Output of a DFT surrogate for known or invented materials (not simulated directly):

When Pm_Na in Na3AlSb2 (space group #72) (in the growth that favours it most) is calculated with ML-r²SCAN+rVV10 with HSE06 band edges (remark: further charges may be stable), the midgap formation energy is 1.23 eV.